Output of a DFT surrogate for materials that may not exist (not calculations)

ML-r²SCAN+rVV10 with HSE06 band edges run on single-layer WSSe (Se side down) on a CoSi₂(111) electrode (remark: this method failed a lab check) finished: n-type Schottky barrier = 1.7 eV